A fitted model's guesses for real and hypothetical materials.

a-(Al0.94B0.06)2O3 was studied in ML-DFT (r2SCAN) (remark: a learned potential made the glass), where its ε_s equals 8.2.

the interface between Zr2Pd and GaN(0001) was studied in ML-DFT (r2SCAN), where its specific interfacial energy equals -0.59 J m-2.

amorphous niobium-germanium-selenium (6 at.% Nb, 12 at.% Ge and 82 at.% Se) was studied in ML-r2SCAN with HSE06's shift (remark: a learned potential made the glass; this method failed a lab check), where its estimated Tauc gap equals 1.53 eV.

the Ga0.875Al0.125N/Ga0.75In0.25N heterojunction grown on Al0.1875Ga0.8125N(0001) was studied in ML-HSE06 with spin–orbit coupling (remark: this method failed a lab check), where its conduction band offset (second layer relative to the first layer) equals -0.83 eV.

The point defect H_{i} in Ag2 In2 S5 Zn1 (Cm) was studied in an ML model of the study of a defect (r2SCAN, against HSE06's band edges) (remark: further charges may be stable), where its defect formation energy E_f (E_F at midgap, most favorable chemical potentials) equals 0.98 eV.

The (1 0 0) surface of Au1 Ca1 Pd1 Sr1 (Amm2) was studied in ML-RPBE, where its *HCOO adsorption energy ΔE from RPBE equals -2.92 eV.

the interface between ScPd3 and InAlP2(110) was studied in ML-DFT (r2SCAN), where its specific interfacial energy equals 0.24 J m-2.

amorphous Y/P/Hf-doped Al2O3 (14 cation % Y, 5 cation % P and 3 cation % Hf) was studied in ML-r2SCAN with HSE06's shift (remark: a learned potential made the glass; this method failed a lab check), where its estimated Tauc gap equals 5.99 eV.

B1 Li3 O8 P2 (P-1) was studied in ML-DFT (r2SCAN), where its hole eff. mass equals 9.9 m0.

The interchange of one Ir atom and one Cu atom in Cu1 Ir1 O6 Te1 (C2/c) (charge: 0) was studied in ML-r2SCAN+U, where its formation energy of a close antisite pair equals 1.31 eV.

Within ML-DFT (r2SCAN), the a-SiO2/a-HfO2 interface with Ge–Sn oxide interlayer (cation ratio 50:50) (remark: a learned potential made the glass; this method failed a lab check; the HfO2 is largely crystalline) is found to have a threshold voltage shift of -0.062 V.

Within an ML model of a dielectric-dependent hybrid with spin–orbit coupling, the β-In0.5Al1.5O3/β-In0.25Al0.75GaO3 heterojunction grown on β-Ga2O3(001) (remark: this method failed a lab check) is found to have a conduction band offset (second layer relative to the first layer) of -0.36 eV.

Within ML-DFT (r2SCAN), the Ag(Hg) alloy at 750 K is found to have a grain-boundary segregation free energy ΔG_seg of -0.13 eV.

Within an ML model of the study of adsorption in HSE06 (starting from r2SCAN's structures), the (0 0 1) surface of S1 Zr2 (Pnma) is found to have a ΔE_H* (HSE06) of -1.31 eV.

Cd4 Cs2 Se8 Sn1 Zn1 (C2/c) was studied in ML-r2SCAN+rVV10, where its heat of formation equals -0.85 eV atom⁻¹.

The (0 0 1) surface of Fe1 O7 P2 Sr1 (P21/c) (from the bulk band edges) was studied in ML-hybrid DFT (HSE06), where its ionization potential (IP) equals 5.89 eV.

The point defect Al_{Zr} in PZT 20/80 (Cmm2) (in the growth that favours it most) was studied in ML-r2SCAN with HSE06 band edges (remark: further charges may be stable), where its energy of defect formation with the Fermi level at the gap centre equals 0.03 eV.

Vacancy-mediated vanadium self-diffusion in Nb1 O5 V1 (P4/n) (ion charge: 1, path: the easiest) was studied in ML-r2SCAN+rVV10 on a learned potential's paths, where its E_mig equals 2.39 eV.

O4 Pt1 Rb4 (C2/m) was studied in ML-r2SCAN, quasi-harmonic to first order, where its average linear CTE at 300 K (r2SCAN) equals 23.5 ×10⁻⁶ K⁻¹.

the PbHfO3/PbZrO3 heterojunction grown on SrSnO3(001) was studied in an ML model of a dielectric-dependent hybrid with spin–orbit coupling (remark: this method failed a lab check), where its conduction band offset (second layer relative to the first layer) equals 0.05 eV.

Cu2WS4(001) with a SrN2O6(110) overlayer was studied in ML-r2SCAN+rVV10 (remark: this method failed a lab check), where its separation work equals 0.18 J m-2.

Within an ML model of the study of a defect (r2SCAN, against HSE06's band edges), the point defect Mn_{Sc} in O6 Sc3 Y1 (P21/m) (remark: further charges may be stable) is found to have a defect formation energy E_f (E_F at midgap, most favorable chemical potentials) of 0.23 eV.

The point defect Mg_{i} in tetraarsenic tetrasulfide (C2/c) was studied in an ML model of the study of a defect (r2SCAN+rVV10, against HSE06's band edges) (remark: further charges may be stable), where its defect formation energy E_f (E_F at midgap, most favorable chemical potentials) equals 2.69 eV.

Within ML-DFT (r2SCAN), Al3 Mg1 Pt9 Sc1 Zn1 (Pmma) is found to have a shear modulus of 85 GPa.